Mg5Se3O14 (Cmce) | ML-r²SCAN | static εr: 7.0
CeHfTi7SiO20 (Cm) | ML-r²SCAN | static εr: 35.7
orthorhombic sodium iron sulfide Na₂FeS₂ (Ibam, orthorhombic) | ML-r²SCAN | static εr: 10.3
orthorhombic thallium strontium selenide Tl₄SrSe₇ (Pmn2₁, orthorhombic) | ML-r2SCAN+rVV10 | static εr: 22.3
monoclinic NaSrGd₃B₉RuO₂₄ (P2, monoclinic) | ML-r2SCAN and HSE06 | static εr: 9.6
MgZn2F6 (P42/mnm) | ML-r²SCAN | static εr: 6.7
monoclinic tin vanadium oxide SnVO₃ (P2₁/m, monoclinic) | ML-r2SCAN+U, with HSE06's ε∞ | static εr: 16.0
orthorhombic cesium palladium platinum sulfide Cs₈Pd₉Pt₃S₁₆ (P2₁2₁2, orthorhombic) | ML-r2SCAN and r2SCAN+rVV10 | static εr: 9.2
rhombohedral silver copper oxide AgCu₃O₂ (R3̄m, rhombohedral) | ML-r²SCAN | static εr: 8.7
Si2Se3Te (Cm) | ML-r2SCAN and r2SCAN+rVV10 | static εr: 6.33
CsNaCeCl6 (P-31c) | ML-r2SCAN and r2SCAN+rVV10 | static εr: 5.92
monoclinic actinium hafnium niobium oxide AcHfNbO₆ (P2/m, monoclinic) | ML-PBE0 | static εr: 21.9
CrTaO4 (I41md) | ML-r2SCAN+U and HSE06 | static εr: 27.2
Cu2In2O5 (Pna21) | ML-r2SCAN+U, with HSE06's ε∞ | static εr: 10.6
NbVO5 (Pnma) | ML-r2SCAN+U | static εr: 30.6
orthorhombic Ba₂MgAl₃AgTe₈ (P222₁, orthorhombic) | ML-r2SCANh | static εr: 11.6